Read every value below as a machine-learned estimate of what the stated method would give, not as a calculation or measurement. Some random noise has been added.

Evaluating the complex binding energy (neutral pair from neutral constituents, positive = bound) for the Hf-C pair (Hf_{Al}–C_{O}) in alpha-aluminum oxide with ML-predicted HSE06 gives about 4.42 eV.
Using ML-predicted HSE06, we find that the pair binding energy (neutral pair from neutral constituents, energy cost of separating the pair) for cobalt in an interstitial position adjacent to iron in an interstitial position in anatase (TiO2) is 0.3 eV.
What does ML-predicted HSE06 give for the binding energy for neutral defects (positive = bound) of the complex formed by a boron substitutional on gallium and aluminum in an interstitial position in beta-gallium sesquioxide (#12)? 1.7 eV.
For a Sb–Si defect pair (Sb_O–Si_O) in rhombohedral lanthanum aluminium oxide (#167), the binding energy (positive if they attract) (between neutral defects) at the ML-predicted HSE06 level of theory is 2.1 eV.
When the phosphorus–sulfur complex (P_As–S_As) in cubic BAs (F-43m) is treated with ML-predicted HSE06, the pairing energy (neutral defects, positive means attraction) is 1.3 eV.
In the case of Re_Ca-Nb_Ca in fluorite calcium fluoride, the E_bind (> 0 is attractive) for neutral defects from ML-predicted HSE06 is -0.26 eV.
Our ML-predicted HSE06 estimate of the binding energy (positive if they attract) (between neutral defects) for the tantalum-carbon pair (Ta_i–C_O) in ceria (CeO2) (Fm-3m) is 2.84 eV.
ML-predicted HSE06 pair binding energy for neutral pair from neutral constituents (energy released on pairing) for F on P's site next to interstitial Li in zinc-blende InP (F-43m): about 1.6 eV.
With ML-predicted HSE06, the E_bind (neutral defects, positive if bound) for Y on the B site next to Ag at an interstitial site in zinc-blende BAs is 2.0 eV.
For a C substitutional on O neighboring a Cu substitutional on Zn in wurtzite OZn (P6₃mc), the binding energy (neutral defects, positive means attraction) at the ML-predicted HSE06 level of theory is 1.0 eV.
Modelling the oxygen self-interstitial adjacent to a scandium dopant on a titanium site in rutile (TiO<sub>2</sub>) with ML-predicted HSE06, one finds that the binding energy (positive if they attract) (between neutral defects) is 0.3 eV.
